Fm-3m Ir2P(100) on Fm-3m NiO(100) by ML-r²SCAN+rVV10 (remark: this method failed a lab check) → work per unit area to separate the interface into two free surfaces 2.64 J m⁻²
Pm-3m NdZn(100) on P-3m1 Sm2O2S(01-11) by ML-r²SCAN+rVV10 (remark: this method failed a lab check) → work per unit area to separate the interface into two free surfaces 1.19 J m⁻²
BAs(110) covered by Cu15Si4(100) by ML-r²SCAN+rVV10 (remark: this method failed a lab check) → work per unit area to separate the interface into two free surfaces 1.87 J m⁻²
KBr(100) covered by Zr3GeO8(001) by ML-r²SCAN+rVV10 (remark: this method failed a lab check) → work per unit area to separate the interface into two free surfaces 0.39 J m⁻²
FeNi(101) covered by Ti3Al(0001), lattice match 2 by ML-r²SCAN+rVV10 (remark: this method failed a lab check) → work per unit area to separate the interface into two free surfaces 4.71 J m⁻²
monoclinic BiPO4(110) covered by Ti3Al(10-10) by ML-r²SCAN+rVV10 (remark: this method failed a lab check) → work per unit area to separate the interface into two free surfaces 3.21 J m⁻²
P63/mmc La(0001) on Pmn21 Ag3PS4(010) by ML-r²SCAN+rVV10 (remark: this method failed a lab check) → work per unit area to separate the interface into two free surfaces 2.78 J m⁻²
Fm-3m Ag(111) on Fm-3m PbTe(100) by ML-r²SCAN+rVV10 (remark: this method failed a lab check) → work per unit area to separate the interface into two free surfaces 0.95 J m⁻²
GaSb(111)A covered by CaS(100) by ML-r²SCAN+rVV10 (remark: this method failed a lab check) → work per unit area to separate the interface into two free surfaces 0.59 J m⁻²
P-3m1 SiTe2(10-10) on P41212 Ti5Si4(001) by ML-r²SCAN+rVV10 (remark: this method failed a lab check) → work per unit area to separate the interface into two free surfaces 2.41 J m⁻²
Im-3m Li(110) on P2/c GdTaO4(001) by ML-r²SCAN+rVV10 (remark: this method failed a lab check) → work per unit area to separate the interface into two free surfaces 1.20 J m⁻²
BaMgF4(010) covered by KCl(100) by ML-r²SCAN+rVV10 (remark: this method failed a lab check) → work per unit area to separate the interface into two free surfaces 0.35 J m⁻²